Estimates from a network trained on simulations for known or invented materials.

LaF3 (Pm-3m)
functional: ML-r²SCAN with spin–orbit coupling
energy separation of the spin-split conduction bands: 0.0 meV

Cd3BeS4 (I-42m)
functional: ML-r²SCAN+rVV10
estimated Eg^SOC: 2.10 eV

monoclinic Lu(CrO4)F (C2/c), T = 300 K
functional: ML-r²SCAN+U
percentage share of four-phonon interactions in the scattering of heat-conducting phonons: 21.0

monoclinic WMo3N6 (C2/m)
functional: ML-r²SCAN
unsigned degree of spin polarisation at EF: 1.2 %

Y6Sb5F (C2/m)
functional: ML-r²SCAN+rVV10
interband contribution to ε2 at 5 eV: 8.6

orthorhombic Cu4Mn3Fe (Pmmm)
functional: ML-r²SCAN
magnetic polarization J: 0.014 T

monoclinic Ba6Y2Al4O15 (Cc)
functional: ML-r²SCAN
magnetization M: 0.000 Bohr magnetons per atom

interface between Cu(111) and Al-ended AlB2(10−14) (aluminium diboride structure)
functional: ML-r²SCAN+rVV10
remark: this method failed a lab check
work of adhesion (lesser of the work of separation and twice the metal surface energy): 2.81 J/m2

orthorhombic Y2PdIn3 (Pmm2)
functional: ML-r²SCAN
root-mean-square Fermi velocity: 5.56 ×10⁵ m/s

monoclinic TaOs2Au7 (C2/m)
functional: ML-r²SCAN
unsigned degree of spin polarisation at EF: 0.9 %

orthorhombic La4S3 (Cmmm)
functional: ML-rev-vdW-DF2
calculated density: 5.53 g/cc

monoclinic NpHfN2Te (P2_1/m)
functional: ML-r²SCAN
FM stabilisation energy against the most favourable competing order: -11 meV per magnetic atom

triclinic Y2ScTiP8S26 (P1)
functional: ML-r²SCAN
universal elastic anisotropy index: 2.07

In0.875Al0.125As0.4375Sb0.5625/InGaSb (In fraction 0.1875) heterostructure, strained to InP (001)
functional: ML-HSE06 with spin–orbit coupling
estimated band gap of In0.1875Ga0.8125Sb: 0.465 eV

monoclinic ZnMg(SeO4)2 (P2_1/c)
functional: ML-r²SCAN shifted to the HSE06 gap
optical anisotropy Δn (589 nm): 0.038

Ca5Ni17Al8 (Amm2)
functional: ML-r²SCAN
resistivity–mean free path product (ρλ): 20.3 ×10⁻¹⁶ Ω m²